Machine-learning estimates, not calculations

{"formula": "cubic Pt(100) on top of hexagonal Sr(0001)", "xc": "surrogate r2SCAN+rVV10", "W_sep [J/m2]": 3.5}
{"formula": "P63/mmc Mg(0001) on Fd-3m YNi2(111)", "xc": "surrogate r2SCAN+rVV10", "W_sep [J/m2]": 2.2}
{"formula": "rhombohedral HgIn(10-14) on top of cubic LaMg2(110)", "xc": "surrogate r2SCAN+rVV10", "W_sep [J/m2]": 2.1}
{"formula": "orthorhombic SrN6(011) on top of orthorhombic Ag2SeO4(011)", "xc": "surrogate r2SCAN+rVV10", "W_sep [J/m2]": 0.8}
{"formula": "rhombohedral InF3(0001) on top of trigonal Ho2O2Se(0001)", "xc": "surrogate r2SCAN+rVV10", "W_sep [J/m2]": 1.1}
{"formula": "monoclinic Cu2SnS3(010) on top of orthorhombic Sc2S3(001)", "xc": "surrogate r2SCAN+rVV10", "W_sep [J/m2]": 1.3}
{"formula": "P63/mmc ZrNi3(10-10) on P63mc CdS(10-10)", "xc": "surrogate r2SCAN+rVV10", "remark": "this method failed a lab check: work of separation", "W_sep [J/m2]": 1.9}
{"formula": "P63/mmc Re(0001) on R-3m BaTiF6(11-20)", "xc": "surrogate r2SCAN+rVV10", "remark": "this method failed a lab check: work of separation", "W_sep [J/m2]": 0.6}
{"formula": "I4/mmm VNi3(101) on I41/amd Mo2N(101)", "xc": "surrogate r2SCAN+rVV10", "W_sep [J/m2]": 6}
{"formula": "trigonal PtTe2(0001) on top of rhombohedral NiS(11-20)", "xc": "surrogate r2SCAN+rVV10", "W_sep [J/m2]": 0.5}
{"formula": "cubic ScS(100) on top of orthorhombic OsP2(101)", "xc": "surrogate r2SCAN+rVV10", "remark": "this method failed a lab check: work of separation", "W_sep [J/m2]": 2.2}
{"formula": "cubic VRh3(100) on top of orthorhombic CuSe2(101)", "xc": "surrogate r2SCAN+rVV10", "W_sep [J/m2]": 4}